Compound, Space group, Functional, Remark, Result
AlTe glass (atomic ratio Al:Te = 26:74), -, ML-r2SCAN+rVV10, a learned potential made the glass, modulus of elasticity 23 GPa
Ba2TcCl7, "Fmm2, orthorhombic", ML-HSE, -, estimated band-gap energy 2.2 eV
Al4Ga8Sb9P3, "P2_1/m, monoclinic", ML-r2SCAN+rVV10, -, enthalpy of formation -0.3 eV per atom
"Si–Ti–B–O–N glass (21.1 at.% Si, 11.1 at.% Ti, 4.8 at.% B, 45.3 at.% O and 17.6 at.% N)", -, ML-r²SCAN, a learned potential made the glass, total dielectric constant (electronic + ionic) 9